Machine-learning estimates for known or invented materials (not simulated directly).

We ran ML-r²SCAN on SrAgAu$_{11}$ in C2/m and found that its real part of the dielectric function at 633 nm is -11.9.

We ran ML-r²SCAN on Ca$_2$ZnO$_3$ in Imm2 and found that its maximum phonon gap is 0 cm-1.